Estimated by a model fitted to DFT

crystal, functional, remark, result
orthorhombic V3B4 (001) grown on cubic PbTiO3 (100), surrogate r2SCAN+rVV10, this method failed a lab check: work of separation, interface separation energy 3.06 J/m^2
Ccce AuSn4(001) on P63/mmc Pt2B(10-10), surrogate r2SCAN+rVV10, -, interface separation energy 1.88 J/m^2
hexagonal Hf5Si3 (10-10) grown on cubic Fe4N (100), surrogate r2SCAN+rVV10, -, interface separation energy 4.72 J/m^2
palmierite-type Ba3V2O8 (01-12) grown on monoclinic Gd3BiO3 (100), surrogate r2SCAN+rVV10, -, interface separation energy 1.21 J/m^2
trigonal CaMg2As2 (0001) grown on cubic CdF2 (111), surrogate r2SCAN+rVV10, -, interface separation energy 1.02 J/m^2
cubic Laves phase NdPt2 (100) grown on cubic LiZn (111), surrogate r2SCAN+rVV10, -, interface separation energy 2.27 J/m^2
tetragonal TiAl (001) grown on cubic Laves phase NdPt2 (100), surrogate r2SCAN+rVV10, -, interface separation energy 4.38 J/m^2
orthorhombic Pd3Te2 (110) grown on trigonal Pr2O2S (0001), surrogate r2SCAN+rVV10, this method failed a lab check: work of separation, interface separation energy 0.79 J/m^2
orthorhombic NiSi (001) grown on orthorhombic CrB (021), surrogate r2SCAN+rVV10, -, interface separation energy 4.44 J/m^2
NaCl-type ErAs (100) grown on cubic BP (100), surrogate r2SCAN+rVV10, this method failed a lab check: work of separation, interface separation energy 1.72 J/m^2
I4/mmm TiH2(101) on Fm-3m KCl(100), surrogate r2SCAN+rVV10, this method failed a lab check: work of separation, interface separation energy 0.23 J/m^2
hexagonal HfB2 (0001) grown on CrB-type TaB (111), surrogate r2SCAN+rVV10, -, interface separation energy 5.7 J/m^2
cubic LaRh2 (111) grown on TaN (11-20) (P-62m), surrogate r2SCAN+rVV10, -, interface separation energy 2.76 J/m^2
monoclinic InTaO4 (110) grown on cubic CdS (110), surrogate r2SCAN+rVV10, -, interface separation energy 0.52 J/m^2
orthorhombic BaPd (010) grown on tetragonal AgGaS2 (110), surrogate r2SCAN+rVV10, this method failed a lab check: work of separation, interface separation energy 1.17 J/m^2
I4/mmm HfH2(101) on P63mc MoN(11-20), surrogate r2SCAN+rVV10, -, interface separation energy 3.54 J/m^2
film of Y (0001) on KBr (001), surrogate r2SCAN+rVV10, this method failed a lab check: a work of adhesion's change between two substrates, work of interfacial separation per unit area 0.44 J/m^2
V(110) on ZrSiO4(100) (zircon structure), surrogate r2SCAN+rVV10, this method failed a lab check: a work of adhesion's change between two substrates, work of interfacial separation per unit area 1.82 J/m^2
film of Y (0001) on corundum-type Ga2O3 (0001), surrogate r2SCAN+rVV10, this method failed a lab check: a work of adhesion's change between two substrates, work of interfacial separation per unit area 3.01 J/m^2
face-centered cubic Ag (110) grown on 413 MAX phase AlTi4N3 (0001), surrogate r2SCAN+rVV10, -, interface separation energy 2.99 J/m^2
D03 Fe3Si (111) grown on CrVO4-type InVO4 (010), surrogate r2SCAN+rVV10, this method failed a lab check: work of separation, interface separation energy 2.23 J/m^2
rhombohedral TlBiS2 (0001) grown on tetragonal CuInSe2 (110), surrogate r2SCAN+rVV10, -, interface separation energy 0.23 J/m^2
orthorhombic Pd3S (001) grown on orthorhombic GeSe (001), surrogate r2SCAN+rVV10, this method failed a lab check: work of separation, interface separation energy 1.41 J/m^2
orthorhombic RuB2 (100) grown on bct In (110), surrogate r2SCAN+rVV10, -, interface separation energy 2.03 J/m^2